Machine-learning estimates for real and hypothetical materials (not simulated directly):

When Ca2Ge2As3P (space group C2) is calculated with ML-DFT (r2SCAN), the maximum squared thickness-shear coupling factor is 27.2 %.

We ran ML-hybrid DFT (HSE06) on a magnesium vacancy (V_Mg) in triclinic Mg1 Sb2 Si1 (space group #2) (remark: further charges may be stable) and found that its (-/0) thermodynamic transition level below the conduction band edge is 0.85 eV.